Rough figures, taken from calculations and perturbed at random

approximate HSE06 run on wurtzite GaN, nearest-neighbour configuration of one Al atom in place of a host Ga atom and substitutional Si on the Ga site finished: binding energy (positive if they attract) (between neutral defects) = 0.42 eV
approximate HSE06 run on monoclinic HfO2, Lu replacing a Hf atom beside Ca replacing a Hf atom (remark: the host may rearrange around Ca_Hf–Lu_Hf(+1); the host may rearrange around Ca_Hf–Lu_Hf(0)) finished: ε(+1/0) − E_V = 0.05 eV
approximate HSE06 run on zinc-blende GaP, nitrogen on the phosphorus site (remark: at or just beyond a band edge in HSE06) finished: 0/-1 ionization level above the VBM = 2.12 eV
approximate HSE06 run on anatase TiO2, Nb_Ti-Y_Ti complex finished: ε(+1/0) − E_V = 0.86 eV